Source of all values: a machine-learned model estimating the named method's output, not calculations or measurements. Some random noise has been added.

ML-estimated r2SCAN bulk-to-interface transfer energy (dopant energy at the best interface site minus that in the semiconductor) for the CoSi/Ge(111) interface with interstitial chlorine (remark: an idealized interface): -3.05 eV.
Entry for a layer of Hf(0001) on a substrate of ZrO₂(210) (polar orthorhombic hafnia structure) with chlorine at 0.33 monolayer coverage sandwiched between them (remark: this method failed a lab check: a work of adhesion's change between two substrates): ML-estimated r²SCAN+rVV10 film-substrate work of separation (including relaxation, with the impurity remaining on the surface where it is more stable) = 1.2 J/m^2.
The ML-estimated HSE06 number for the binding energy of the complex (neutral pair from neutral constituents, energy released on pairing) of a nearest-neighbor Se_Ge–Mn_i pair in zinc-blende SiGe (atomically ordered alloy) is 0.70 eV.
System: the Ti(0001)/Ti-terminated Ti₅Si₃(101̄1) (Mn5Si3 type) boundary decorated with hydrogen at a dose of 8.2e14 cm^-2 (remark: this method has passed no lab check, and failed one on pairs that react); functional: ML-estimated r²SCAN+rVV10; relaxed work of separation: 3.4 J/m^2.
ML-estimated r2SCAN predicts the segregation energy (best interface site versus semiconductor bulk, negative values favour pile-up) for selenium at a site normally held by Si at the buried interface of amorphous Y₀.₈Al₀.₂O₁.₅-covered Si(100) (remark: an idealized interface; a learned potential made the glass) to be -1.0 eV.
Question: For one copper atom in an interstitial position at an interface site in the amorphous Dy₂O₃/SiGe(100) stack (remark: an idealized interface; a learned potential made the glass), what is the best-site segregation energy in ML-estimated r2SCAN? Answer: about -1.02 eV.
The ML-estimated HSE06 value of the binding energy (positive if they attract) (between neutral defects) for a Cr_Si-Sr_Si pair in zinc-blende SiGe (F-43m, ordered alloy) is 0.4 eV.
The ML-estimated r²SCAN+rVV10 prediction for the work of separation (relaxed, with the impurity staying on whichever surface gives the lower energy) of the Sn(100)-on-LiNbO₃(112̄0) (lithium niobate type) interface carrying 1.25 ML of hydrogen (remark: this method failed a lab check: a work of adhesion's change between two substrates) is 0.5 J/m^2.
In ML-estimated r2SCAN, the segregation energy (best interface site versus semiconductor bulk, negative values favour pile-up) associated with hydrogen at an interstitial site at an interface site in the LaGe (relaxed from COD 7222537)/Si(100) stack (remark: an idealized interface) is about -2.0 eV.
With exchange and correlation described by ML-estimated HSE06, the Eb (neutral defects, positive = bound) for an O–Mn defect pair (O_{N}–Mnᵢ) in wurtzite GaN (#186) is about 0.9 eV.
With the ML-estimated HSE06 functional, the complex binding energy (sum of the two neutral formation energies minus that of the neutral pair) for ML MoS₂ with chlorine on the S sublattice sitting right next to an extra chlorine atom on the monolayer works out to 1.50 eV.
Turning to an interstitial tungsten atom at an interface site in the Fe (bcc)/Ge(110) stack (remark: an idealized interface), the ML-estimated r2SCAN dopant segregation energy (best interface site relative to the semiconductor interior, negative if the interface is preferred) amounts to -3.2 eV.
The ML-estimated r²SCAN+rVV10 prediction for the relaxed interfacial work of separation of TiC(110) (rock salt type) covered first with an amount of nitrogen equivalent to 0.50 ML and then with Co(0001) (remark: this method has passed no lab check, and failed one on pairs that react) is 3.1 J/m^2.
For a system consisting of an extra gold atom between lattice sites trapped by the Te3V cluster in diamond cubic Si (Fd-3m), the ML-estimated HSE06 interstitial binding energy (relative to the existing neutral cluster and a distant neutral interstitial, positive if bound) is 2.8 eV.
The segregation energy (energy change on moving the dopant from inside the semiconductor to its most stable interface site) for the Cr_i defect at the junction of Ti₃Rh₅ and Si(110) (remark: an idealized interface), according to ML-estimated r2SCAN, is -2.42 eV.
